Surrogate-model predictions

4H-SiC, complex of an Ag atom occupying a C site and an extra, interstitial H atom; ML-HSE06; binding energy of the pair in charge state -2: 1.7 eV
monoclinic HfO2 (P21/c), Al on Hf's site next to P on O's site; ML-estimated HSE06; energy lowering upon pairing, Al_Hf(-1) + P_O(+5) → Al_Hf–P_O(+4): 3.69 eV